monolayer ZrS2 on Ta(110) | ML-r2SCAN+rVV10 with HSE06 band edges (remark: this method failed a lab check) | electron barrier height 0.66 eV
monolayer arsenene on Au(100) | ML-r2SCAN+rVV10 with HSE06 band edges (remark: this method failed a lab check) | electron barrier height 0.73 eV